Approximate values from a learned model for possibly hypothetical materials (not first-principles results).

ML-DFT-r2SCAN gives ClNiO$_{6}$Y (Cc) a formation energy per atom of -1.30 eV per atom.
ML-r²SCAN+rVV10 predicts that Rb2Sr2LaYBr12 (P-31c) has a hole mass of 8.8 m_0.